* amorphous Ba54Fe46 oxide: ML-r2SCAN+rVV10 (remark: a learned potential made the glass) energy of formation ΔE_f -2.57 eV per atom
* a-Ni61Fe24B15: ML-DFT-r2SCAN (remark: a learned potential made the glass) energy of formation ΔE_f -0.01 eV per atom